Surrogate-model predictions

Task: estimate the ML-estimated hybrid DFT (HSE06) result for the complex formed by a Lu substitutional on In and a Mo substitutional on In in bixbyite In<sub>2</sub>O<sub>3</sub>.
Answer: binding energy (positive if they attract) (Lu_In(0) + Mo_In(+1) → Lu_In–Mo_In(+1)) 0.05 eV

Task: estimate the ML-estimated hybrid DFT (HSE06) result for Pd on Si's site next to Ti on Si's site in 4H-SiC in P63mc (remark: shallow levels aren't counted).
Answer: transition level above valence band (+1/0) 0.22 eV